Estimates, from a fitted model

# ML-estimated Debye temperature [K]; ML-estimated room-temperature thermal conductivity [W/(cm K)]; ML-estimated shear modulus [GPa]; ML-estimated mean atomic volume [Å³]; ML-estimated incompressibility [GPa]
CeGeO | 310 0.035 47.9 19.4 90
Fe$_{0.01}$Co$_{0.99}$S$_{0.89}$ | 430 0.09 61 14.3 114
Lu0.25Sc0.75MnSi | 440 0.041 72 16.4 114
europium(II) bromide | 160 0.010 12.5 32 28.8
Hg3 K5 (space group P6$_{3}$/mcm) | 100 0.10 3.31 44 9.2
LiC$_{0.7}$Al$_{0.3}$ | 660 0.10 45.4 11.3 61
Te3O5 | 240 0.029 22.8 15.2 47.6
Sr$_{2}$CuCr$_{0.03}$W$_{0.97}$O$_{6}$ | 360 0.026 57 12.3 140
Gd$_{0.1}$Y$_{0.9}$Te$_{3}$ | 180 0.21 24.1 30 45.4
Sn4 Te9 | 150 0.010 13.3 32 26.8
Cu1 Ge1 W4 | 330 0.14 111 14.9 272
YInGa2Pt | 240 0.21 39.0 19.6 96
La1 Sn6 V6 | 390 0.030 74 19.1 115
Mo0.8V0.2 | 450 1.2 114 15.1 243
praseodymium trihydride | 390 0.046 45.9 10.9 75
LuMo6Ge6 | 460 0.079 112 15.9 183
Ta$_{1.62}$Ru$_{0.38}$ | 290 0.40 85 17.1 225
TiRh$_{0.9}$Pd$_{0.1}$Ge | 370 0.028 76 15.0 177
C1 O4 | 240 0.031 6.2 13.6 7.8
YB2O2 | 610 0.12 87 11.1 139
Pt2TiZn | 270 0.14 61 14.9 197
Dy1 Er2 Ga8 | 280 0.24 43.1 19.3 77
Ho1 K3 O15 Si6 | 480 0.019 35.6 14.6 58
Cs3Ba5O4 | 100 0.017 4.52 43 12.5
Pt1 Sb4 | 230 0.042 41.6 26 91
Ba0.42Sn2.9Fe4Sb9.1 | 280 0.016 49.4 23 86
LaSr$_{0.31}$Ba$_{0.69}$CoO$_{4}$ | 380 0.023 62 13.9 117
P3 Pd1 Ti5 | 470 0.076 87 14.6 164
Co1 Ta7 | 260 0.17 79 17.3 209
Ge1 Mg1 O4 Zn1 | 490 0.047 51 11.7 120
Cu2 Ge2 Nd1 | 350 0.36 55 17.3 98
Fe1 La1 P1 Se1 | 300 0.029 40.4 21 75